Crystal & Symmetry & Method & Im ε_inter at ħω = 1.25 eV \\
\hline
KAgCd & #44 & ML-DFT (r2SCAN) & 20.0 \\
BaSn5 & #216 & ML-DFT (r2SCAN) & 40.2 \\